formula & space group & theory & volume [A^3/atom] \\
\hline
CaAu10Zn2 & Fmmm & ML-r²SCAN & 18.4 \\
Li2ZnBr4 & Fd-3m & ML-r²SCAN & 23.7 \\